Formula, Space group, Case, Functional, Remark, Result
triclinic AcCr₈Bi₂IO₂₅, P-1, -, ML-GW (G₀W₀@r²SCAN), -, predicted minimum direct band gap 1.86 eV
MoIr3 on Ge(111), -, -, ML-r²SCAN with HSE06 band edges, this method failed a lab check, p-type Schottky barrier 0.04 eV
K3ZnNi2F9, P4/mmm, -, ML-r²SCAN+U+rVV10, -, E_CB2 − E_CB1 0.18 eV
orthorhombic Sc₃TaO₇, C222₁, -, ML-DFT (r2SCAN), -, valence-band separation E_v1 − E_v2 0.137 eV
monoclinic Cu₂HfO₃, P2₁/c, "(100) facet, from the bulk band edges", ML-hybrid DFT (HSE06), -, electron affinity (EA) 3.12 eV
tetragonal AlZn₃Ge₂Ru₂Rh₈, P4/mmm, -, ML-DFT (r2SCAN), -, Fermi-level density of states 0.491 per eV per atom
LaZrSe, P213, -, ML-DFT (r2SCAN), -, phonon free energy at 200 K -5.1 meV atom⁻¹
orthorhombic Sr₄MgTi₆Zn₃O₁₄, Imm2, -, ML-DFT (r2SCAN), -, Im ε_inter at ħω = 1.25 eV 7.1
monoclinic Ca₂ZrI₈, C2/m, -, ML-DFT (r2SCAN), -, conduction-band density-of-states effective mass 3.6 m_0
tetragonal Sr₅Pd₃, I4/mcm, -, ML-DFT (r2SCAN), -, CIE 1976 lightness 76.3
orthorhombic Y₃MgC₄, Immm, -, ML-DFT (r2SCAN), -, minimum plasma frequency 2.40 eV
film of Ba₂Nb₅O₉ (001) (P4/mmm) on Ag₃Sn (100) (Pmmn), -, -, ML-r²SCAN+rVV10, -, work function of the film minus that of the substrate -1.93 eV